Approximate values: calculated results with some random noise added.

According to approximate HSE06 + spin-orbit coupling, the barrier height for holes going from GaAs to GaAs0.75P0.1875Sb0.0625 for GaAs/GaAs0.75P0.1875Sb0.0625 on GaAs(001) equals -0.1 eV.
At the approximate r²SCAN+rVV10 level, the work per unit area to rigidly separate the interface for 1L SnO in contact with In (101) is 0.1 J m⁻².
At the approximate r²SCAN level, the upper limit on E_mig for 3D diffusion for Mg migration by the interstitial mechanism in HfZrO4 (Pc, ordered ferroelectric, charge +2) is 2.95 eV.
According to approximate HSE06 + spin-orbit coupling, the segregation energy with respect to a bulk site for Se_Si in the film at the a-Ti0.50Si0.50/Si interface (wide sample 3, site 2, coordination: 4 Ti, 2 Si) equals about -2.29 eV.
The short answer is that the approximate HSE06 + spin-orbit coupling segregation energy with respect to a bulk site for Sn for Si in plane 1 (site 1, with 1 Mo and 4 Si as neighbours) at a contact of amorphous Mo0.33Si0.67 on Si, sample 2 is -0.23 eV.
Density functional theory with approximate HSE puts the charge-state transition level (0/-) under the CBM for Mg on Si's site next to a vacancy of C in 4H-SiC (P63mc) at 0.9 eV.
Note that the approximate HSE migration energy (Em) for three-dimensional transport for diffusion of the Na_Ca-v_Ca complex in fluorite-type CaF2 (-3 charge state) (remark: The guest and the vacancy have formal charges of one sign, so they may repel, and be kept together only by the definition) is about 1.8 eV.
In the approximate r²SCAN description of an interstitial H atom at the Si0.75Ge0.25-on-Si(001) interface (areal density 1.69 × 10¹⁴ cm⁻²) (remark: the alloy is an ordered stand-in), the E_rel of an interstitial in the Si0.75Ge0.25 interior vs. the main interface site is about 0.0 eV.
At the approximate r²SCAN with HSE06 band edges level, the Schottky barrier to the valence band for the interface between Nb3Sn and ZnTe (001) (remark: this method failed its lab check) is 0.7 eV.
If you need the ΔEm ([0 1 0] direction) for S migration by the interstitial mechanism in Ga2O3 (C2/m, β-phase, charge 0), approximate HSE gives 0.27 eV.
Within approximate r²SCAN, the energy change on moving the impurity from bulk germanium to the interface for the Ge/Si(110) heterostructure with an interfacial Ge or Si atom replaced by Sn (areal density 0.8 × 10¹⁴ cm⁻²) comes to about -0.1 eV.
For the C_As–v_As pair in As1 Ga1, the approximate HSE metastable charge-state transition level (+/0) under the CBM is about 1.4 eV.
If approximate r²SCAN is used for P migration by the vacancy mechanism in BN (P63/mmc, hexagonal, on N's site, paired with a vacancy of N, charge +1), the resulting energy at the top of the highest solute-atom jump is 4.5 eV.
